Neural-network predictions for known or invented materials:

AuInPd$_2$ (space group P4/mmm); ML-DFT-r2SCAN; single-crystal elastic constant C44 70.9 GPa
Y3Au2Ga4 (space group C2/m); ML-DFT-r2SCAN; width of the hyperbolic frequency range 0.000 eV